Rough figures, taken from calculations and perturbed at random

crystal	system	method	kinetic barrier to long-range diffusion (in all three dimensions) [eV]
bcc Mo	Cu on the Mo site paired with a Mo vacancy	approximate r2SCAN	0.96